The following values are all machine-learning estimates of the named functional's results, rather than calculations or measurements. Some random noise has been added.

According to ML-estimated HSE06, the pairing energy (isolated neutral defects minus neutral pair, positive if bound) for interstitial W paired with one O atom in an interstitial position at nearest-neighbour distance in GaN equals 3.99 eV.
For reference, the ML-estimated r2SCAN interfacial segregation energy for an extra Cr atom between lattice sites where V3Rh meets SiGe(001) (remark: an idealized interface) is -3.94 eV.
For a cluster of two Te substituted next to a vacancy in germanium with an extra Mo atom between lattice sites attached (remark: all defects neutral), ML-estimated HSE06 gives the interstitial trapping energy as 2.1 eV.
This section concerns an extra Zn atom between lattice sites paired with the F interstitial at nearest-neighbour distance in bixbyite Sc2O3, whose pair binding strength (energy by which the neutral pair lies below its separate neutral constituents) in ML-estimated HSE06 is 5.0 eV.
Question: For an interstitial C atom and a single Bi atom replacing O in adjacent positions in the TiO2 (P42/mnm) lattice, what is the pair dissociation energy (energy needed to split the neutral pair into isolated neutral defects) in ML-estimated HSE06? Answer: -0.43 eV.
For a vacant site bordered by one S and one B in substitutional positions in Si (Fd-3m), the total binding energy (fully separated minus clustered, neutral charge states throughout) at the ML-estimated HSE06 level of theory is 3.69 eV.
Result for the C-on-S substitution and one Pt atom in place of a host Zn atom in adjacent positions in the ZnS (F-43m) lattice, ML-estimated HSE06 level, association energy (energy released on pairing, with all species neutral): about 4.53 eV.
This section concerns the Sn(100)/ZnO(10-10) (wurtzite structure) stack with H at a dose of 2.6e14 cm^-2 between the layers (remark: this method failed a lab check: a work of adhesion's change between two substrates), whose interfacial work of separation in ML-estimated r2SCAN+rVV10 is 0.8 J/m².
When the NiAl(110)/rock salt-type TaN(110) junction incorporating 1.1e15 Cl atoms per square centimetre (remark: this method has passed no lab check, and failed one on pairs that react) is treated with ML-estimated r2SCAN+rVV10, the work of separation after relaxation is 1.8 J/m2.
In this work, the impurity-modified work of separation for Pd(111) in contact with anti-CdI2-type Ta2C(01-12) across an interface containing O at 3.3 atoms per nm² (remark: not checked against measurements) at the ML-estimated r2SCAN level is 2.1 J/m2.
At the ML-estimated r2SCAN+rVV10 level, the separation energy per unit area (after relaxation, impurity kept on the side that minimizes the energy) for Sn(100)/GaN(10-10) (wurtzite structure) with 7.0 Zr atoms per square nanometre between film and substrate (remark: this method failed its lab check) is 2.1 J/m².
The ML-estimated HSE06 functional places the neutral-pair binding energy (positive when the pair is more stable than its separate neutral parts) for Ru at an interstitial site as a nearest neighbour of a vacant lattice site in Si at about 3.9 eV.
According to ML-estimated HSE06, the pairing energy (isolated neutral defects minus neutral pair, positive if bound) for the H interstitial paired with one Bi atom in place of a host Ge atom at nearest-neighbour distance in quartz-type GeO2 equals 2.3 eV.
For the nearest-neighbour configuration of one B atom in an interstitial position and the Mo interstitial in Si (Fd-3m), the ML-estimated HSE06 neutral-pair binding energy is 1.7 eV.
